Surrogate-model predictions

Ca occupying one Hf site next to substitutional Mo on the Hf site in monoclinic HfO2 (space group P21/c) was studied in ML-estimated HSE06, where its fixed-charge binding energy for Ca_Hf(-2) + Mo_Hf(0) → Ca_Hf–Mo_Hf(-2) equals 0.14 eV.
Nb on Zr's site next to W on Zr's site in monoclinic ZrO2 was studied in surrogate HSE06, where its binding energy (positive if they attract) (Nb_Zr(-1) + W_Zr(-1) → Nb_Zr–W_Zr(-2)) equals -0.08 eV.
Within surrogate HSE06, a single Au atom replacing Si adjacent to N substituting for Si in 4H-SiC (space group P63mc) (remark: shallow levels aren't counted) is found to have a (0/-1) level measured from the valence band maximum of 1.5 eV.
The nearest-neighbour pair of a single F interstitial and the Ba-on-Al substitution in θ-Al2O3 was studied in estimated HSE06, where its binding energy (positive if they attract) (Ba_Al(0) + F_i(0) → Ba_Al–F_i(0)) equals 1.55 eV.
Within ML-HSE06, an extra, interstitial Cu atom beside P replacing an O atom in quartz (SiO2) (space group P3221) is found to have a fixed-charge binding energy (q = 0) of 2.21 eV.